These calculated values have been blurred a little, so none is exact

* fluorite-type CaF$_{2}$, migration of the Cl interstitial, 1+ charge state: approximate hybrid DFT (HSE06) migration energy (E$_{m}$) for three-dimensional transport 0.7 eV
* orthorhombic HfO$_{2}$ in Pca2$_{1}$, complex of Hf-site Y and Hf-site Ta: approximate hybrid DFT (HSE06) (remark: some electrons of Ta_Hf–Y_Hf(-4) may be the host's own; some electrons of Ta_Hf(-3) may be the host's own) binding energy E$_{b}$ (energy released on pairing) for (Ta$_{\mathrm{Hf}}$-Y$_{\mathrm{Hf}}$)[-4] from Ta$_{\mathrm{Hf}}$[-3] + Y$_{\mathrm{Hf}}$[-1] -0.41 eV
* monoclinic ZrO$_{2}$ in P2$_{1}$/c, complex of a vacant Zr site and Zr-site Hf: approximate hybrid DFT (HSE06) (remark: the host may rearrange around Hf_Zr–v_Zr(-1); Hf_Zr–v_Zr can rearrange into a lower defect) transition level ε(-1/-4) measured from the VBM 2.01 eV
* GaN, migration of the B interstitial, 3+ charge state: approximate DFT (r2SCAN) migration barrier in the (0 0 1) plane 1.38 eV
* InGaZnO4 in P2/m, Li on Zn's site next to a vacancy of In, an ordered alloy: approximate hybrid DFT (HSE06) (remark: Li_Zn–v_In(+1) can rearrange into a lower defect; the host may rearrange around Li_Zn–v_In(+1); a lower state of Li_Zn–v_In(+1) may be missing; Li_Zn–v_In can rearrange into a lower defect; the host may rearrange around v_In(0)) binding energy E$_{b}$ (energy released on pairing) for (Li$_{\mathrm{Zn}}$-Va$_{\mathrm{In}}$)[+1] from Li$_{\mathrm{Zn}}$[+1] + Va$_{\mathrm{In}}$[0] 0.95 eV
* zinc-blende SiGe, complex of F in an interstitial position and Si-site C, ordered alloy phase: approximate hybrid DFT (HSE06) (remark: C_Si–F_i(+1) can rearrange into a lower defect; C_Si(0) can rearrange into a lower defect; F_i(+1) can rearrange into a lower defect; F_i can rearrange into a lower defect) binding energy E$_{b}$ (energy released on pairing) for (C$_{\mathrm{Si}}$-F$_{\mathrm{i}}$)[+1] from C$_{\mathrm{Si}}$[0] + F$_{\mathrm{i}}$[+1] 0.4 eV
* 3C-SiC, complex of Si-site P and C-site O: approximate hybrid DFT (HSE06) transition level ε(+2/+1) measured from the VBM 1.45 eV
* GaAs, complex of Ga-site Zn and Ga-site Zn: approximate hybrid DFT (HSE06) binding energy E$_{b}$ (energy released on pairing) for (Zn$_{\mathrm{Ga}}$-Zn$_{\mathrm{Ga}}$)[-2] from Zn$_{\mathrm{Ga}}$[-1] + Zn$_{\mathrm{Ga}}$[-1] -0.52 eV
* 2H-MoS$_{2}$ in P6$_{3}$/mmc, complex of Mo-site Ti and S-site N: approximate hybrid DFT (HSE06) binding energy E$_{b}$ (energy released on pairing) for neutral defects 0.1 eV
* wurtzite AlN in P63mc, O on N's site next to interstitial H: approximate hybrid DFT (HSE06) transition level ε(+2/0) measured from the VBM 2.28 eV
* alpha-Al2O3 in R-3c, La on Al's site next to interstitial Cu: approximate hybrid DFT (HSE06) (remark: La_Al–Cu_i(+4) may not be converged) transition level ε(+4/+3) measured from the VBM 0.34 eV
* HfZrO4 in Pc, Ge migration by the interstitial mechanism, ordered ferroelectric, charge +4: approximate hybrid DFT (HSE06) migration energy (E$_{m}$) parallel to [1 0 0] 2.77 eV